Values estimated by a neural network for known or invented materials (not simulated directly)

Formula & Symmetry & Case & Functional & Ionisation energy [eV] \\
\hline
orthorhombic BaAuScSe2S (023) & Cmcm & from the bulk band edges & ML-r2SCAN+rVV10 & 4.6 \\